{"formula": "Ti18Pt5Pb3W", "sg": "Pm-3", "xc": "ML-r²SCAN", "reflectance (dip in reflectance) [%]": 46.4}
{"formula": "SrCa3Mg2Si2Pd4", "sg": "R-3m", "xc": "ML-r²SCAN", "reflectance (dip in reflectance) [%]": 39.7}
{"formula": "PaIr2Sn", "sg": "P63/mmc", "xc": "ML-r²SCAN", "reflectance (dip in reflectance) [%]": 43.7}
{"formula": "Ba2Ni2Ag", "sg": "P-3m1", "xc": "ML-r²SCAN", "reflectance (dip in reflectance) [%]": 43.7}
{"formula": "UBiTe", "sg": "P4/nmm", "xc": "ML-r2SCAN+rVV10", "reflectance (dip in reflectance) [%]": 30.6}
{"formula": "SiAsLa6", "sg": "P-1", "xc": "ML-r²SCAN", "reflectance (dip in reflectance) [%]": 46.0}
{"formula": "Sr16Ti5In4Sb3P3", "sg": "P-6m2", "xc": "ML-r²SCAN", "reflectance (dip in reflectance) [%]": 33.7}
{"formula": "Mn3PbN", "sg": "Pm-3m", "xc": "ML-r²SCAN", "reflectance (dip in reflectance) [%]": 42.6}
{"formula": "Ti4VN5", "sg": "P63/mmc", "xc": "ML-r²SCAN", "reflectance (dip in reflectance) [%]": 35.8}
{"formula": "ZrCuSi", "sg": "Pnma", "xc": "ML-r²SCAN", "reflectance (dip in reflectance) [%]": 44.4}
{"formula": "Sc6Rh5Mg", "sg": "I-43d", "xc": "ML-r²SCAN", "reflectance (dip in reflectance) [%]": 32.9}
{"formula": "Ca3AlZn2Ag2Ge3", "sg": "P-3m1", "xc": "ML-r²SCAN", "reflectance (dip in reflectance) [%]": 44.3}